Machine-learning estimates, not calculations

[ML-estimated HSE06] 4H-SiC, Ag_C-Ga_Si pair: energy lowering upon pairing, Ag_C(+2) + Ga_Si(0) → Ag_C–Ga_Si(+2) = 1.53 eV
[ML-HSE06] monoclinic HfO2 [P21/c], complex of a Sc_Hf substitution and Ta in place of one Hf atom: neutral binding energy = 4.29 eV